Estimated by a model fitted to DFT

Within ML-predicted HSE06 hybrid DFT, the manganese-antimony pair (MnGa–SbGa) in wurtzite GaN is found to have an Eb for neutral defects (isolated defects minus complex) of 2.56 eV.
The vacancy-nitrogen pair (V_As–N_i) in CuAu-I ordered In0.5Ga0.5As (chemically ordered alloy) was studied in ML-HSE06 hybrid DFT, where its Eb for p-type limit, EF = Ev (isolated defects minus complex) equals 1.32 eV.
The carbon-tellurium pair (CGa–TeAs) in zincblende GaAs was studied in surrogate HSE06 hybrid DFT, where its Eb for neutral defects (isolated defects minus complex) equals 1.12 eV.
Within surrogate HSE06 hybrid DFT, the aluminum-silicon pair (AlSi–SiO) in alpha-quartz SiO2 is found to have an Eb for Al_Si^{-} + Si_O^{+} -> (Al_Si-Si_O)^{0} (isolated defects minus complex) of 1.93 eV.
Within surrogate HSE06 hybrid DFT, the sulfur-scandium pair (SO–ScZr) in m-ZrO2 is found to have an Eb for EF = Ev + Eg/2 (isolated defects minus complex) of 0.28 eV.
Within surrogate HSE06 hybrid DFT, As on Zn's site next to interstitial Li in wurtzite ZnO [P63mc] is found to have an Eb for EF = Ev + Eg/2 (isolated defects minus complex) of -0.62 eV.
The scandium-silicon pair (ScHf–SiHf) in ferroelectric orthorhombic HfO2 was studied in ML-estimated HSE06 hybrid DFT, where its Eb for Sc_Hf^{0} + Si_Hf^{+} -> (Sc_Hf-Si_Hf)^{+} (isolated defects minus complex) equals 0.37 eV.
The magnesium-cobalt pair (Mg_Sr–Co_i) in antiferrodistortive SrTiO3 was studied in surrogate HSE06 hybrid DFT, where its Eb for neutral defects (isolated defects minus complex) equals 0.39 eV.
The carbon-germanium pair (CCa–GeCa) in alpha-CaF2 was studied in ML-HSE06 hybrid DFT, where its Eb for C_Ca^{2-} + Ge_Ca^{0} -> (C_Ca-Ge_Ca)^{2-} (isolated defects minus complex) equals 2.56 eV.
Within surrogate HSE06 hybrid DFT, the tantalum-titanium pair (TaZr–TiHf) in ordered Hf0.5Zr0.5O2 [No. 7] (chemically ordered alloy) is found to have an Eb for Ta_Zr^{3-} + Ti_Hf^{2-} -> (Ta_Zr-Ti_Hf)^{5-} (isolated defects minus complex) of -0.59 eV.
Within surrogate HSE06 hybrid DFT, the fluorine-zirconium pair (FO–ZrMg) in periclase (MgO) is found to have an Eb for n-type limit, EF = Ec (isolated defects minus complex) of 0.73 eV.
Within estimated HSE06 hybrid DFT, the phosphorus-hydrogen pair (P_Si–H_i) in c-Si is found to have an Eb for P_Si^{+} + H_i^{+} -> (P_Si-H_i)^{2+} (isolated defects minus complex) of -0.48 eV.
Within ML-predicted HSE06 hybrid DFT, Si on Mo's site next to interstitial Be in 2H-MoS2 [P63/mmc] is found to have an Eb for Si_Mo^{2-} + Be_i^{2+} -> (Si_Mo-Be_i)^{0} (isolated defects minus complex) of 2.7 eV.
The calcium-rhenium pair (CaLa–ReAl) in rhombohedral perovskite LaAlO3 was studied in ML-estimated HSE06 hybrid DFT, where its Eb for Ca_La^{-} + Re_Al^{4+} -> (Ca_La-Re_Al)^{3+} (isolated defects minus complex) equals 0.68 eV.
Within ML-estimated HSE06 hybrid DFT, C on B's site next to F on N's site in BN [F-43m] is found to have an Eb for n-type limit, EF = Ec (isolated defects minus complex) of 2.75 eV.
Zr on Al's site next to interstitial F in α-Al2O3 [R-3c] was studied in estimated HSE06 hybrid DFT, where its Eb for Zr_Al^{0} + F_i^{-} -> (Zr_Al-F_i)^{-} (isolated defects minus complex) equals 0.75 eV.
The silver-fluorine pair (AgGa–FO) in β-Ga2O3 [No. 12] was studied in ML-estimated HSE06 hybrid DFT, where its Eb for Ag_Ga^{2-} + F_O^{+} -> (Ag_Ga-F_O)^{-} (isolated defects minus complex) equals 1.5 eV.
The nitrogen-tin pair (NTe–SnZn) in sphalerite ZnTe was studied in surrogate HSE06 hybrid DFT, where its Eb for N_Te^{-} + Sn_Zn^{0} -> (N_Te-Sn_Zn)^{-} (isolated defects minus complex) equals 0.46 eV.
The aluminum-sodium pair (AlZn–NaZn) in zincblende ZnS was studied in estimated HSE06 hybrid DFT, where its Eb for Al_Zn^{+} + Na_Zn^{-} -> (Al_Zn-Na_Zn)^{0} (isolated defects minus complex) equals 0.52 eV.
Within ML-HSE06 hybrid DFT, the boron-nickel pair (B_Ge–Ni_i) in diamond-cubic Ge [No. 227] is found to have an Eb for B_Ge^{-} + Ni_i^{0} -> (B_Ge-Ni_i)^{-} (isolated defects minus complex) of 0.18 eV.
The zirconium-cobalt pair (Zr_Al–Co_i) in wurtzite AlN [No. 186] was studied in ML-predicted HSE06 hybrid DFT, where its Eb for EF = Ev + Eg/2 (isolated defects minus complex) equals -0.36 eV.
Within ML-predicted HSE06 hybrid DFT, the tantalum-zinc pair (TaGa–ZnGa) in zincblende GaP is found to have an Eb for Ta_Ga^{0} + Zn_Ga^{-} -> (Ta_Ga-Zn_Ga)^{-} (isolated defects minus complex) of 0.09 eV.
Within ML-HSE06 hybrid DFT, the gallium-copper pair (Ga_Sn–Cu_i) in rutile SnO2 [No. 136] is found to have an Eb for Ga_Sn^{-} + Cu_i^{+} -> (Ga_Sn-Cu_i)^{0} (isolated defects minus complex) of 0.9 eV.
Within estimated HSE06 hybrid DFT, the arsenic-selenium pair (AsC–SeC) in 4H-SiC is found to have an Eb for As_C^{+} + Se_C^{+} -> (As_C-Se_C)^{2+} (isolated defects minus complex) of -0.49 eV.